Within ML-PBE0, sodium rhenate(VII) (NaReO4) (Pnma, No. 62) is found to have a mass per unit volume of 4.71 g/cc.